Estimates, from a fitted model

Typical value at room temperature, ML-estimated volume per atom of SeI4O12 (P-1): 15.08 Å³
Slide 4: CuSrAsHO₅ (P2₁2₁2₁, orthorhombic) at a glance
ML-estimated atomic volume: 12.20 Å³
At 300 K, Sr₀.₂Mn₀.₈O has an ML-estimated atomic volume Ω of 11.86 Å³.
As a reference point, HgNa₄As₂ has an ML-estimated volume per atom of 27.8 Å³.